Machine-learning estimates, not calculations

Task: estimate the ML-predicted HSE06 result for Re_C + V_C complex in charge state -1 in SiC (space group P63mc) (4H).
Answer: long-range migration barrier 4.17 eV

Task: estimate the ML-HSE06 result for Sn on Hf's site next to a vacancy of Hf in HfO2 (space group Pca21) (remark: shallow levels aren't counted).
Answer: position of the -1/-2 level above the VBM 1.84 eV